- Pd(Cr) alloy at 600 K: ML-r²SCAN GB segregation free energy -0.06 eV
- Ir(Na) alloy at 550 K: ML-r²SCAN GB segregation free energy -0.95 eV
- Cu(As) alloy at 650 K: ML-r²SCAN GB segregation free energy -0.60 eV
- Br impurity in HCP Co at T = 700 K: ML-r²SCAN GB segregation free energy -1.10 eV
- Ru(Ir) alloy at 650 K: ML-r²SCAN GB segregation free energy -0.16 eV
- Ag(F) alloy at 550 K: ML-r²SCAN GB segregation free energy -0.62 eV
- Re in W at 900 K: ML-r²SCAN GB segregation free energy -0.53 eV
- Ti(Pb) alloy at 500 K: ML-r²SCAN GB segregation free energy -0.35 eV
- Ti(Mg) alloy at 550 K: ML-r²SCAN GB segregation free energy -0.17 eV
- Zn in hcp Co at 850 K: ML-r²SCAN GB segregation free energy -0.13 eV
- Cu(Fe) alloy at 400 K: ML-r²SCAN GB segregation free energy -0.16 eV
- Al(Zr) alloy at 600 K: ML-r²SCAN GB segregation free energy -0.44 eV